# Learned estimates of DFT results (not calculations)

Q: What does ML-r²SCAN give for Fr3OsH7 (space group Fmm2)?
A: The largest longitudinal g is 143 mV m/N.